# Neural-network predictions for real and hypothetical materials

Nb2MnSi3 (space group P6_3/mmc, hexagonal) | ML-r2SCAN meta-GGA | site magnetic moment (max.) 1.07 μB
NaFeF4 (space group C2/c, monoclinic) | ML-r²SCAN+U shifted to the HSE06 gap | zero-frequency electronic birefringence Δn(0) 0.041
FeSO4 (space group Pnma) | ML-r²SCAN+U and HSE06 | ionic permittivity 5.3
CaThSi2O7 (space group C2, monoclinic), (001) face, from the bulk band edges | ML-HSE06 hybrid DFT | conduction band minimum below the vacuum level 2.63 eV